Values estimated by a neural network for real and hypothetical materials (not simulated directly):

We ran ML-r²SCAN on Ni2TaIn (P42/mcm, no. 132) and found that its density is 11.7 g/cc.
When Gd12HO20 (I23) is calculated with ML-r²SCAN, the density is 7.86 g/cc.
We ran ML-r²SCAN on CaMg2AsP3 (P1, no. 1) and found that its density is 2.81 g/cc.
We ran ML-HSE06 on La4PaO4V (P4/mmm) and found that its density is 7.95 g/cc.
We ran ML-r2SCAN+rVV10 on NbCo2C2 (P-1, no. 2) and found that its density is 7.65 g/cc.
When TiCu9AgPd2Au (P4mm, no. 99) is calculated with ML-r²SCAN, the density is 10.2 g/cc.
We ran ML-r²SCAN on Gd2Zn2O5 (Pca21, no. 29) and found that its density is 7.31 g/cc.
When Tl2Cu6H3W3O24 (P-1, no. 2) is calculated with ML-r2SCAN+U, the density is 6.45 g/cc.